Calculated results with some random noise added

When an interstitial F atom and Mn at a site normally held by Ga on neighbouring sites in wurtzite GaN is calculated with approximate HSE06 (remark: Mn_Ga–F_i can rearrange into a lower defect), the +2/+1 charge-state transition energy above the VBM is 0.01 eV. We ran approximate HSE06 on an interstitial O atom immediately neighbouring O at an interstitial site in monoclinic ZrO2 and found that its transition level for +2/+1 relative to the VBM is 1.26 eV. We ran approximate HSE06 on interstitial Si as a nearest neighbour of one Sn atom in place of a host Si atom in silicon and found that its location of ε(+2/0) above the valence band edge is 0.65 eV. We ran approximate HSE06 on a complex of Ti at a Hf site and Zr at a Hf site in o-HfO2 [Pca21] and found that its transition level for -1/-2 relative to the VBM is 5.32 eV.